{"compound": "CrAsO4 (chromic arsenate)", "space_group": "Cmcm, No. 63", "method": "ML-r²SCAN+U and HSE06", "high-frequency dielectric constant ε∞": 3.8}
{"compound": "Ge4LiLu4", "space_group": "Pnma, No. 62", "system": "(111) surface", "method": "ML-r2SCAN", "Ead of H using r²SCAN [eV]": -0.9}
{"compound": "Rh2Sb2VY", "space_group": "Pmn21, No. 31", "method": "ML-HSE06", "predicted VBM–CBM gap [eV]": 0.9}
{"compound": "MoZr on amorphous HfSiO4", "method": "ML-r2SCAN", "remark": "a learned potential made the glass", "unrelaxed work of separation [J/m^2]": 2.4}
{"compound": "Br6CsInV", "space_group": "P312, No. 149", "method": "ML-r²SCAN+U+rVV10", "electron effective mass [m_e]": 1.0}
{"compound": "BP(110) with a ZrH overlayer", "method": "ML-r²SCAN with HSE06 band edges", "remark": "this method failed a lab check", "electron Schottky barrier [eV]": 1.3}
{"compound": "amorphous Al46B38Si16 oxynitride with 46% N", "method": "ML-r²SCAN+rVV10", "remark": "a learned potential made the glass", "density ρ [g/cm³]": 2.7}
{"compound": "Cu2O", "space_group": "Pn-3m", "system": "interstitial H", "method": "ML-r²SCAN with HSE06 band edges", "remark": "further charges may be stable", "(1−/0) defect level above the top of the valence band [eV]": 1.5}